Machine-learning estimates, not calculations

Compound & Theory & Remark & Result \\
\hline
P6/mmm BaAg5(0001) on F-43m LiAlSi(110) & estimated r²SCAN+rVV10 & this method failed a lab check: work of separation & separation work 1.51 J/m^2 \\
cubic ZnS (100) on a cubic AlP (110) substrate & estimated r²SCAN+rVV10 & - & separation work 1.3 J/m^2 \\
monoclinic Pt$_{3}$Si (10$\bar{1}$) on a trigonal SnS$_{2}$ (0001) substrate & estimated r²SCAN+rVV10 & this method failed a lab check: work of separation & separation work 0.63 J/m^2 \\
hexagonal Tm (0001) on a rhombohedral CaCN$_{2}$ (11$\bar{2}$0) substrate & estimated r²SCAN+rVV10 & this method failed a lab check: work of separation & separation work 1.37 J/m^2 \\
orthorhombic ScGe (001) on an aragonite-type LaBO$_{3}$ (101) substrate & estimated r²SCAN+rVV10 & this method failed a lab check: work of separation & separation work 1.13 J/m^2 \\
Pm-3m BaMoO3(100) on I-42d CuPN2(101) & estimated r²SCAN+rVV10 & this method failed a lab check: work of separation & separation work 1.99 J/m^2 \\
orthorhombic Sc$_{2}$S$_{3}$ (001) on a tetragonal CuGaS$_{2}$ (110) substrate & estimated r²SCAN+rVV10 & - & separation work 1.23 J/m^2 \\
Zr (0001) on a brookite-structured TiO$_{2}$ (001) substrate & estimated r²SCAN+rVV10 & this method failed a lab check: a work of adhesion's change between two substrates & ideal work of separation (W$_{sep}$) 2.8 J/m^2 \\
Os(0001) on Ta2B(101) (CuAl2 structure) & estimated r²SCAN+rVV10 & this method has passed no lab check, and failed one on pairs that react & ideal work of separation (W$_{sep}$) 5.32 J/m^2 \\
TiAl (101) on a WSi$_{2}$ (110) substrate & estimated r²SCAN+rVV10 & this method has passed no lab check, and failed one on pairs that react & ideal work of separation (W$_{sep}$) 3.71 J/m^2 \\
hexagonal Tc (10$\bar{1}$0) on a hcp Lu (10$\bar{1}$0) substrate & estimated r²SCAN+rVV10 & - & separation work 4.16 J/m^2 \\
hexagonal Hf$_{5}$Si$_{3}$ (10$\bar{1}$0) on a bcc K (110) substrate & estimated r²SCAN+rVV10 & - & separation work 0.99 J/m^2 \\
Pmmn Ag3Sn(100) on F-43m NiMnSb(110) & estimated r²SCAN+rVV10 & - & separation work 1.78 J/m^2 \\
Al$_{3}$Sc (111) on a Ti-terminated CaTiO$_{3}$ (010) substrate & estimated r²SCAN+rVV10 & this method failed a lab check: a work of adhesion's change between two substrates & ideal work of separation (W$_{sep}$) 1.56 J/m^2 \\
cubic LaRh$_{2}$ (110) on a hexagonal Mg (10$\bar{1}$0) substrate & estimated r²SCAN+rVV10 & - & separation work 2.49 J/m^2 \\
MoSi2-type TaNi$_{2}$ (110) on an orthorhombic GaO$_{2}$H (100) substrate & estimated r²SCAN+rVV10 & this method failed a lab check: work of separation & separation work 1.11 J/m^2 \\